Surrogate-model predictions for real and hypothetical materials (not simulated directly).

ML-r²SCAN predicts that BaY2CoS5 [I4/mcm] has a vibrational free energy at 1000 K of -384 meV/atom.